# Neural-network predictions for real and hypothetical materials (not first-principles results)

Formula, Symmetry, Functional, Result
hexagonal Mg2AlSe6, P6/mmm, ML-r2SCAN+rVV10, elastic modulus c11 102 GPa
tetragonal Sb3Fe2Ni, P4/mmm, ML-r2SCAN, cohesive energy (E_coh) 3.51 eV atom⁻¹
orthorhombic Zr6CoRh2, Amm2, ML-r2SCAN, elastic modulus c66 37.6 GPa
P63/mmc Tm(0001) covered by Fd-3m YIr2(110), -, ML-r2SCAN+rVV10, minimum distance across the interface d_min 2.58 Å